ML estimates for real and hypothetical materials (not calculations).

ML-r²SCAN predicts that Sr5Ni2Si3 (#63) has a net magnetic moment μ of 0.00 μB per atom.

ML-r²SCAN gives La2RuZr3Sb4 (#115) an interband ε2 at 1.5 eV of 17.

ML-r²SCAN predicts that V4Cr2Si3B3 (#15) has a square root of the mean-square Fermi velocity of 2.1 ×10⁵ m/s.

ML-r2SCAN+rVV10 predicts that NaPrS2 (#123) (absolute temperature 300 K) has a 50% quantile of the κL-weighted phonon frequency distribution of 56 cm^-1.